Estimates, from a fitted model

For each compound: ML-estimated incompressibility [GPa]; ML-estimated T_m [kelvin]; ML-estimated formation energy [eV/atom]; ML-estimated room-temperature thermal conductivity [W/m·K]; ML-estimated volume per atom V₀ [Å³]
MoNbV0.96Zr0.04 (Im-3m): 220, 2267, -0.09, 42.9, 15.90
Li2SrO4: 67, 1172, -1.92, 2.22, 11.23
YBr: 33, 1384, -1.55, 1.94, 29.1
Rb4KCuFe2F12: 46, 1000, -2.77, 1.50, 15.63
Sc2Si4CN6 (P21/c): 180, 2102, -1.42, 11.3, 10.89
HgSe0.88S0.12: 56, 980, -0.22, 0.63, 27.4
Re2Si: 290, 2449, -0.25, 16.4, 13.64
SrRu4Ge12: 130, 1357, -0.30, 2.56, 17.47
NdCu3.95S0.05P12: 90, 1228, -0.37, 3.17, 17.13
HfAl2O5: 180, 2266, -3.58, 7.4, 10.72
Mn3.39Sn0.61: 90, 1347, -0.03, 5.9, 14.35
Si2Bi2Se2O5: 62, 1167, -1.79, 1.63, 17.63
NaS4O10: 16, 423, -1.39, 1.68, 14.74
CeMnAs: 69, 1730, -1.04, 3.00, 21.3
Ba2Gd(CuO2)4: 110, 1569, -1.94, 3.56, 13.55
LiRb3(RhO3)2: 41, 1052, -1.40, 1.60, 17.19
LuAg4Al8 (I4/mmm): 100, 1141, -0.19, 30.9, 17.19
LuNiH: 110, 1316, -0.55, 33.1, 12.72
K2SrY6C2O15: 110, 1894, -3.21, 1.71, 13.74
V3P: 200, 2034, -0.70, 9.5, 12.65
Sb2.74As1.26: 43, 851, -0.03, 9.7, 27.3
Ba2TaGaO6: 160, 2162, -3.10, 4.15, 13.19
Eu(CoSb3)4: 90, 1181, -0.27, 3.38, 22.7
Ta3Al (Pm-3n): 200, 2331, -0.15, 11.8, 17.34
BaRu4As12: 130, 1523, -0.47, 3.72, 18.59
Li3BH6: 20, 599, -0.36, 3.39, 8.66
Cd2P: 63, 921, -0.14, 2.37, 22.4
BaWO3: 190, 2161, -2.59, 42.8, 13.35
Ba2Bi(CuO2)4: 100, 1406, -1.52, 2.20, 14.04
La3Bi2I3O6: 49, 1514, -2.44, 1.19, 22.0
Re0.08Mo0.92B2: 300, 2520, -0.42, 51, 8.75
Cs6TlSn2Br17: 11, 760, -1.47, 0.365, 36.8